# ML estimates (not simulated directly)

formula & symmetry & system & method & remark & result \\
\hline
P4$_2$/mnm TaO$_2$ (110) deposited on Pm$\bar{3}$m RbGeI$_3$ (110) & - & - & ML-r2SCAN+rVV10 with HSE06 band edges & this method failed a lab check & Schottky barrier Φ$_n$ 0.3 eV \\
1L WSi$_2$N$_4$/ZrTe$_2$ interface & - & - & ML-r2SCAN+rVV10 & - & W$_{ad}$ (unrelaxed) 0.3 J m-2 \\
Fm-3m Pt(100) on R-3m SnSb2Te4(0001) & - & - & ML-r2SCAN+rVV10 with HSE06 band edges & this method failed a lab check & Schottky barrier Φ$_n$ 0.1 eV \\
GaN & F-43m & Ga migration by the vacancy mechanism, charge: 3, path: the easiest & ML-HSE06 on a learned potential's paths & - & migration barrier 2.1 eV \\